Machine-learning estimates, not calculations

[estimated HSE06] monoclinic HfO2 (space group P21/c), P on Hf's site next to Ta on Hf's site: pairing energy for neutral defects (energy released on pairing) = 1.15 eV